Output of a DFT surrogate (not calculations):

tetragonal CaLaRh<sub>4</sub>Al<sub>4</sub> [P4/mmm]
functional: ML-r²SCAN
cohesive energy: 5.17 eV/atom

BaNa3O5 [Cmcm]
functional: ML-r²SCAN
cohesive energy: 3.56 eV/atom

monoclinic Rb<sub>2</sub>RuBr<sub>5</sub>F [C2/c]
functional: ML-r2SCAN+rVV10
cohesive energy: 3.23 eV/atom

monoclinic BaEu(SbN<sub>2</sub>)F<sub>2</sub> [Cm]
functional: ML-r²SCAN
cohesive energy: 4.60 eV/atom